## Sr8Mg2Bi2Se7 in P1, N on Se's site
an ML model of the study of a defect (r2SCAN, against HSE06's band edges, with one trapped carrier's self-interaction removed) results
remark: further charges may be stable
defect formation energy (DFE) with EF at the center of the band gap, under defect-favoring growth conditions: 1.6 eV

## film of Co (0001) on paratellurite-type TeO2 (100)
ML-r2SCAN+rVV10 results
remark: this method failed a lab check
interface separation energy: 1.1 J/m^2

## Pt (111)/Ca2AsI (0001) interface
ML-r2SCAN+rVV10 results
remark: this method failed a lab check
work of separation per unit area: 0.7 J/m^2

## InLaPdPt in P63mc
ML-r²SCAN results
free-carrier plasma frequency: 4.6 eV

## film of Nb (110) on rock salt-type LiF (001)
ML-r2SCAN+rVV10 with HSE06 band edges results
n-SBH: 5.1 eV

## film of Ir (111) on WC-terminated ζ-Fe2N-type W2C (110)
ML-r2SCAN+rVV10 results
remark: this method failed a lab check
interface separation energy: 4.9 J/m^2

## MgCu2 on β-Ga2O3(010)
ML-r2SCAN with HSE06 band edges results
remark: this method failed a lab check
n-SBH: 0.5 eV

## amorphous Sn0.54Ga0.25Lu0.12Al0.09O1.77
ML-r²SCAN results
remark: a learned potential made the glass
static k value: 14